# Properties predicted by machine learning for known or invented materials

ML-r²SCAN+rVV10 with HSE06 band edges run on Ba2ZrS4(001) contacted by NbIr3(110) (remark: this method failed a lab check) finished: Schottky barrier to the conduction band = -0.7 eV
ML-r²SCAN+rVV10 with HSE06 band edges run on P21/c LaVO4(011) on P-3m1 BaMg2Bi2(10-11) finished: valence band step from BaMg2Bi2 to LaVO4 = -5.0 eV
ML-r2SCAN meta-GGA run on O15 P4 Sc2 Si1 (P21212, #18) finished: hole mass = 8 m_e
ML-DD-RSH-CAM run on BaYAgSe3 (Cmcm), Ir on Y's site (remark: further charges may be stable) finished: charge-state transition level (0/-) referenced to the VBM = 1.0 eV
an ML model of the study of adsorption in HSE06+D4 (starting from r²SCAN's structures) run on Cr2C (Pbcn), (111) surface finished: HSE06+D4 adsorption energy of fluorine = -1.9 eV
ML-r2SCAN meta-GGA run on Cl4 Se1 Tl2 (I4/mmm, #139) finished: electronic contribution to the dielectric constant from r2SCAN = 4.1
ML-r²SCAN+rVV10 run on (C4H6O6)(C4H4N2) (P1, #1) finished: effective mass of electrons = 4 m_e
ML-r²SCAN+rVV10 run on Pt2 Ta1 Te10 V2 (P-6m2, #187) finished: unscreened plasma frequency = 1.7 eV
ML-r2SCAN meta-GGA run on Ca1 O5 Ti1 Zr1 (C2/c, #15) finished: electronic contribution to the dielectric constant from r2SCAN = 4.2
ML-r2SCAN meta-GGA run on a-Al2O3/crystalline Zr3NbC4 interface (remark: a learned potential made the glass) finished: unrelaxed work of separation = 1.4 J/m²
ML-DD-RSH-CAM run on Al1 Ga1 In3 O12 Tb3 (Cmc21, #36), point defect V_{O} (remark: further charges may be stable; 4f levels left out) finished: charge-state transition level (+/0) referenced to the VBM = 4.3 eV
ML-r²SCAN with hybrid band edges run on film of a-Y0.8Nb0.2O1.7 on GaN (remark: a learned potential made the glass; this method failed a lab check) finished: conduction band step from GaN to Y0.8Nb0.2O1.7 = 1.3 eV
ML-r²SCAN+rVV10 run on C12H12NaK5N2O22S4 (P-1, #2) finished: bulk elastic modulus = 24 GPa
ML-r²SCAN with hybrid band edges run on amorphous GaTbO3 on Ge (remark: a learned potential made the glass; this method failed a lab check; 4f levels left out) finished: conduction band step from Ge to GaTbO3 = 1.7 eV
ML-r²SCAN+rVV10 run on tungsten sulfoselenide (P-6m2, #187), S_Se + Se_S antisite pair, charge: 0 finished: energy required to interchange two atoms on nearby lattice sites = -0.2 eV
ML-r2SCAN meta-GGA run on amorphous Al63Lu15Si14La8 oxynitride with 48% N (remark: a learned potential made the glass) finished: static relative permittivity = 12
ML-r2SCAN meta-GGA run on Ge1 Ir1 Te1 (P21/c, #14), at a temperature of 300 K finished: lattice thermal conductivity without isotope scattering = 20 W/(m K)
ML-r2SCAN meta-GGA run on a-Al2O3/crystalline Ta3MoN4 interface (remark: a learned potential made the glass) finished: unrelaxed work of separation = 1.1 J/m²
ML-r²SCAN with hybrid band edges run on film of a-Nb0.8Be0.2O2.2 on SiGe3 (remark: a learned potential made the glass; this method failed a lab check) finished: conduction band step from SiGe3 to Nb0.8Be0.2O2.2 = 0.8 eV
ML-r²SCAN+rVV10 run on SnO2–Nb2O5–Ga2O3 glass (88.9 mol% SnO2, 6.1 mol% Nb2O5, 5 mol% Ga2O3) (remark: a learned potential made the glass) finished: ρ = 6.3 g/cc
an ML model of a learned potential run on Si5Sb15Te80 glass (at.%) finished: ρ = 5.8 g/cc
ML-r²SCAN with HSE06 band edges run on Ni2Si on N-terminated diamond(111) (remark: this method failed a lab check) finished: Schottky barrier to the conduction band = 0.9 eV
ML-r²SCAN on a learned potential's paths run on C5 Cr2 Ta5 (I4/mmm, #139), Ta hopping between interstitial positions, path: the easiest finished: diffusion energy barrier = 1.3 eV
ML-r²SCAN0 run on Am1 Na1 O2 (P63/mmc, #194) finished: electronic contribution to the dielectric constant = 3.8
ML-r2SCAN meta-GGA run on Ga2O3–Y2O3 glass (69 mol% Ga2O3, 31 mol% Y2O3) (remark: a learned potential made the glass) finished: static relative permittivity = 14
ML-r²SCAN+D3 run on Si10As20Te56Se14 glass (at.%) (remark: a learned potential made the glass) finished: formation energy E_f = 0.0 eV atom⁻¹
ML-r²SCAN+rVV10 run on Bi26Ba11Se63 glass (at.%) (remark: a learned potential made the glass) finished: Young's modulus of elasticity = 23 GPa
ML-r²SCAN+rVV10 run on Ca2 Cd1 O6 Te1 (P21/c, #14) finished: estimated band gap = 2.9 eV
ML-HSE06 hybrid DFT run on Ba4Mg2O7 (Cmce), (110) surface, from the bulk band edges finished: ionization energy = 4.1 eV
ML-r2SCAN meta-GGA run on SrAgSiMg2 (I-4m2) finished: estimated band gap = 0.0 eV
ML-r2SCAN meta-GGA run on non-crystalline Co71Fe18B11 (at.%) (remark: a learned potential made the glass; the modulus is about 15% above a fully relaxed glass's) finished: Young's modulus of elasticity = 163 GPa
ML-r²SCAN+rVV10 run on Ba1 Ge1 Mn1 S4 (Fdd2, #43) finished: hole mass = 9 m_e